Q: What does ML-DFT (r2SCAN) give for orthorhombic BaMg6Sn6 (Immm, No. 71)?
A: The interband ε2 (5 eV) is 3.55.

Task: estimate the ML-DFT (r2SCAN) result for monoclinic CaVZn5Co2 (C2/m, No. 12).
Answer: interband ε2 (5 eV) 6.31